Machine-learning estimates, not calculations

P213 PtAl(110) on P6422 TaSi2(10-10) by estimated r2SCAN+rVV10 -> work of separation per unit area 4.16 J m-2
Pd(111)–O-ended PdCoO2(0001) interface by estimated r2SCAN+rVV10 (remark: this method has passed no lab check, and failed one on pairs that react) -> interface separation energy 2.92 J m-2